{"compound": "orthorhombic GaAcO3", "space_group": "Imma", "method": "ML-HSE06", "predicted band gap [eV]": 4.93}
{"compound": "Sr8Au2Zn", "space_group": "C2/m", "method": "ML-r2SCAN", "formation energy [eV/atom]": -0.30}
{"compound": "melt-quenched amorphous Si0.69La0.2Al0.11O0.85N0.67", "method": "ML-r2SCAN", "remark": "a learned potential made the glass", "static dielectric constant": 11.0}
{"compound": "melt-quenched amorphous Al0.44Hf0.34Zr0.22O0.78N0.67", "method": "ML-r2SCAN+rVV10", "remark": "a learned potential made the glass", "formation energy [eV/atom]": -2.55}
{"compound": "monoclinic V2CrRbO7", "space_group": "P2/c", "system": "at a temperature of 300 K", "method": "ML-r2SCAN+U", "isotopically pure lattice thermal conductivity [W/(m K)]": 4.0}
{"compound": "trigonal Cs23N8H", "space_group": "P3m1", "system": "(10-10) surface", "method": "ML-r2SCAN", "surface energy [J/m2]": 0.07}
{"compound": "orthorhombic Sc2Sr2O5", "space_group": "Imma", "method": "ML-r2SCAN", "electron effective mass [m_e]": 0.83}
{"compound": "hexagonal UAuN2", "space_group": "P63/mmc", "system": "(0001) surface", "method": "ML-PBEsol", "work function [eV]": 4.76}